MgCdZnAs₂ (I4/mmm); ML-r²SCAN+rVV10; Young's modulus: 66 GPa
YPt2AuB (P4mm); ML-DFT-r2SCAN; Young's modulus: 127 GPa
CaAlV (Amm2); ML-DFT-r2SCAN; Young's modulus: 92 GPa
Ti₉Ru₇ (Pm-3m); ML-DFT-r2SCAN; Young's modulus: 268 GPa